Learned estimates of DFT results for materials that may not exist:

Crystal; Space group; Method; Remark; Result
monoclinic calcium selenite; P21/c, No. 14; ML-r²SCAN; -; energy of the next conduction band above the lowest one 0.0 eV
amorphous Si15.9Ge13.4Sr6O64.7; -; ML-r2SCAN with HSE06's shift; "a learned potential made the glass; this method failed a lab check"; index of refraction at 633 nm 1.60